Estimated by a model fitted to DFT

Compound  Case  Functional  Complex binding energy with E_F at the host's own trapped hole's level [eV]
monoclinic HfO2  substitutional Cd on the Hf sublattice paired with a vacancy on the O site  estimated HSE06  0.77